Estimates, from a fitted model

For each compound: ML-estimated thermal conductivity [W/(m K)]; ML-estimated bulk modulus K [gigapascals]; ML-estimated highest optical phonon frequency [cm⁻¹]
Ca4Cl9O4Sc3: 2.23 39.4 600
Re3Sb7: 5.6 126 230
NaHoW2O8: 2.68 117 920
Fe1.81Mg0.19SiO4: 2.94 146 970
Ga0.62Cu0.635Ge0.3563Se0.0188S2: 1.92 61 420
Y5Si1.2Sb1.8: 1.30 69 300
RbKS: 1.58 20.4 180
Y3Sm5O12 (Ia-3d): 4.94 140 610